Estimated by a model fitted to DFT

crystal & symmetry & system & functional & result \\
\hline
HfZrO4 & Pc & Ta on Hf's site next to Ta on Hf's site, an ordered alloy & surrogate HSE06 hybrid DFT & binding energy (positive if they attract) (Ta_Hf(0) + Ta_Hf(0) → Ta_Hf–Ta_Hf(0)) 0.23 eV \\
cubic BN & - & complex formed by beryllium at an interstitial site and vanadium at an interstitial site & surrogate HSE06 hybrid DFT & binding energy (positive if they attract) (Fermi level at the conduction band's bottom) 1.99 eV \\
ZrO2 & P2_1/c & V_O-mediated Se_O diffusion, monoclinic, q=+2 & estimated r2SCAN meta-GGA & migration barrier 2.53 eV \\
hexagonal La2O3 & P-3m1 & complex formed by substitutional iron on the lanthanum site and substitutional nitrogen on the oxygen site & surrogate HSE06 hybrid DFT & binding energy (positive if they attract) (Fe_La(0) + N_O(+4) → Fe_La–N_O(+4)) 1.37 eV \\